Estimated by a model fitted to DFT

| compound | case | functional | complex binding energy with E_F at mid-gap [eV] |
|---|---|---|---|
| wurtzite GaN | substitutional Te on the N site as a nearest neighbour of substitutional Al on the Ga site | ML-HSE06 | 0.04 |